{"formula": "BaCaCuSb2", "sg": "Cmc21", "case": "(010) surface", "xc": "ML-DFT (r2SCAN)", "surface energy per unit area [J m⁻²]": 0.52}
{"formula": "rhombohedral Mo₂W₂P₃Te₂", "sg": "#160", "case": "(112̄3) surface", "xc": "ML-DFT (r2SCAN)", "vacuum work function [eV]": 4.60}
{"formula": "amorphous Ge71Ti20La9 oxide", "xc": "an ML model of a learned potential", "density (d) [g/cm³]": 3.79}
{"formula": "monoclinic ScAg₄F₇", "sg": "#12", "xc": "ML-r2SCAN and HSE06", "static εr": 11.6}
{"formula": "Cs2PaPdO2F5", "sg": "P-1", "xc": "ML-DFT (r2SCAN)", "bulk modulus B0 [GPa]": 31.9}
{"formula": "Sc2Ru12P7", "sg": "P-6", "case": "(10-10) surface", "xc": "ML-DFT (r2SCAN)", "surface energy per unit area [J m⁻²]": 2.09}
{"formula": "tetragonal InPt₅", "sg": "#123", "xc": "ML-DFT (r2SCAN)", "estimated electronic band gap [eV]": 0.00}
{"formula": "β-Ga₂O₃(001) with a ScSn₂ overlayer", "xc": "ML-r2SCAN with HSE06 band edges", "remark": "this method failed a lab check", "n-type Schottky barrier [eV]": -0.11}
{"formula": "BaNb(PO4)2", "sg": "C2/m", "xc": "ML-DFT (r2SCAN)", "hole mass [m0]": 18.3}
{"formula": "amorphous Si46B31Al23 oxynitride with 14% N", "xc": "ML-r2SCAN with HSE06's shift", "remark": "a learned potential made the glass; this method failed a lab check", "estimated optical band gap (Tauc) [eV]": 6.10}
{"formula": "CaCu2O4", "sg": "I41/a", "case": "Br on O's site", "xc": "ML-r2SCAN with HSE06 band edges", "remark": "further charges may be stable", "(−/0) charge transition level above the VBM [eV]": 2.19}
{"formula": "monoclinic Ca₃Te₂I₂", "sg": "#5", "xc": "ML-r2SCAN+rVV10", "estimated electronic band gap [eV]": 2.75}
{"formula": "trigonal RuBiCaO₆", "sg": "#163", "xc": "ML-DFT (r2SCAN)", "remark": "without LO-TO splitting", "ω_max(Γ) [cm-1]": 650}
{"formula": "Mg2SeI2", "sg": "P-3m1", "case": "(01-13) surface", "xc": "ML-DFT (r2SCAN)", "valence band maximum below the vacuum level [eV]": 5.98}
{"formula": "Ta₀.₆Ge₀.₄O₂.₃/GaN insulator-semiconductor interface", "xc": "ML-r2SCAN with hybrid band edges", "remark": "a learned potential made the glass; this method failed a lab check", "conduction-edge offset (barrier for electrons) [eV]": 1.52}
{"formula": "tetragonal TaAlO₄", "sg": "#109", "case": "W_Ta center", "xc": "ML-hybrid DFT (HSE06)", "remark": "further charges may be stable", "(−/0) charge transition level above the VBM [eV]": 4.14}
{"formula": "BiOCl monolayer supported on Pt₃Sn(111)", "xc": "ML-r2SCAN+rVV10", "rigid work of separation [J m⁻²]": 0.34}
{"formula": "amorphous Mo69H24C7 at 2.200 g/cm³", "xc": "ML-DFT (r2SCAN)", "remark": "a learned potential made the glass", "static dielectric constant ε0": 16.3}
{"formula": "CdSe(0001) with an YCu₅ overlayer", "xc": "ML-DFT (r2SCAN)", "interface energy [J m⁻²]": -0.56}
{"formula": "cubic MgO₂H₂", "sg": "#227", "case": "magnesium vacancy hopping, ion charge: 2, path: the easiest", "xc": "ML-HSE06 on a learned potential's paths", "activation barrier for hopping [eV]": 1.17}
{"formula": "AgGeTaO5", "sg": "C2/c", "case": "(100) surface, from the bulk band edges", "xc": "ML-hybrid DFT (HSE06)", "valence band maximum below the vacuum level [eV]": 7.25}
{"formula": "orthorhombic In₄PdCa", "sg": "#63", "case": "V_Pd[0] center, in the palladium-rich limit", "xc": "ML-DFT (r2SCAN)", "formation enthalpy [eV]": 1.67}
{"formula": "monoclinic CoFeTa₂Si", "sg": "#12", "xc": "ML-DFT (r2SCAN)", "estimated electronic band gap [eV]": 0.00}
{"formula": "LaMg10Ag2", "sg": "Pmna", "xc": "ML-DFT (r2SCAN)", "G [GPa]": 26.0}